# Properties predicted by machine learning for real and hypothetical materials

According to ML-r2SCAN meta-GGA, a neutral Cu vacancy in ThCuPSe (space group P3m1) (Cu-rich) has a formation enthalpy of 0.45 eV. According to ML-r2SCAN meta-GGA, a neutral O vacancy in Sr6SnO8 (space group P-3m1) (O-rich) has a formation enthalpy of 5.01 eV.